ML-r²SCAN with HSE06 band edges gives a substitutional nitrogen impurity at the oxygen site (N_O) in orthorhombic magnesium dititanate (MgTi2O5) [Cmcm] (remark: further charges may be stable) a (+/0) thermodynamic transition level above the valence band edge of 1.49 eV.
ML-r²SCAN with HSE06 band edges gives a substitutional aluminum impurity at the magnesium site (Al_Mg) in corundum-type Mg4Nb2O9 (remark: further charges may be stable) a (+/0) thermodynamic transition level above the valence band edge of 4.38 eV.